Formula  Symmetry  Case  Theory  Remark  VBM depth below vacuum [eV]
Zn12H10Cl3N2P(1-10) surface  P-1  from the bulk band edges  ML-HSE06  -  6.1
RbBa2Ni2F9(21-31) surface  R3m  from the bulk band edges  ML-HSE06  -  7.5
Ga4SeS3  P63/mmc  (10-13) surface, from the bulk band edges  ML-r2SCAN+rVV10  -  5.5
barium arsenide(001) surface  I-42d  from the bulk band edges  ML-HSE06  -  3.0
stannite Ag2ZnGeSe4(001) surface  -  from the bulk band edges  ML-HSE06  -  5.2
PdGeTeO6(0001) surface  P312  from the bulk band edges  ML-r²SCAN  -  6.2
Ca2Tb2Se5(0001) surface  P-3m1  from the bulk band edges  ML-HSE06  4f levels left out  6.7
Rb2MgH3F  Immm  (112) surface, from the bulk band edges  ML-r²SCAN  -  4.0
Li3BaMnN3(0001) surface  R-3  from the bulk band edges  ML-r²SCAN  -  2.1
Cs2RhCl2F4(112) surface  Pmc21  from the bulk band edges  ML-r²SCAN  -  6.5
ZnInGdO4  Cmcm  (101) surface, from the bulk band edges  ML-r²SCAN  -  5.6
Na3B3S10  P-1  (010) surface, from the bulk band edges  ML-HSE06  -  5.5
zinc telluride(11-20) surface  P63mc  from the bulk band edges  ML-HSE06  -  5.6
Ca3Sc2O5S(101) surface  P4/mmm  from the bulk band edges  ML-r²SCAN  -  4.4
Li2CeOF6(001) surface  I4/m  from the bulk band edges  ML-r²SCAN  -  8.1
PuOI(001) surface  P4/nmm  from the bulk band edges  ML-HSE06  -  6.0